Estimates for ideal, clean interfaces

{"compound": "Im-3m Cr(110) on I4/mcm Nb5Ge3(110)", "method": "ML-estimated r2SCAN+rVV10", "ideal work of separation (W_sep) [J/m2]": 3.96}